Estimates, from a fitted model

# ML-estimated band gap [eV]; ML-estimated Debye temperature [K]; ML-estimated thermal conductivity λ [W/(m K)]; ML-estimated melting point T_m [K]; ML-estimated highest phonon frequency [cm⁻¹]
In2IBrO2 = 2.7 184 2.38 1176 633
Bi0.4In0.6OF = 3.5 315 1.70 1351 625
Cs$_2$SnBr$_{2.1}$Cl$_{3.9}$ = 3.8 124 0.62 777 298
sodium aurate = 1.7 280 5.1 1079 585
NaTlBr4 = 2.6 115 0.452 507 219
Zn$_2$P$_{0.4}$V$_{0.6}$N$_3$ = 2.5 542 6.0 1670 963
Fe2.73Ti0.27O4 = 1.7 533 5.3 1673 685
SmTl$_3$S$_3$ = 1.7 150 0.61 1063 268
CuIn0.9Al0.1Se2 = 1.1 226 3.22 1226 299
PbNb$_3$Sm$_3$O$_{14}$ = 3.8 389 1.65 1830 807
Ba$_2$SiPdCl$_4$O$_{15}$ = 3.0 252 1.51 689 1133
BiMnSe$_2$Cl = 1.3 183 0.97 1037 237
In$_{0.9}$Ga$_{0.04}$As$_{0.1}$P$_{0.96}$ = 1.3 299 10.7 1224 343
BiSCl$_{0.53}$I$_{0.47}$ = 1.7 150 0.69 815 304
Ca$_4$Ge$_3$S$_9$Cl$_2$ = 3.0 280 1.27 1207 446
Ba$_{1.92}$Sr$_{0.08}$ScTaO$_6$ = 4.4 486 4.46 2761 813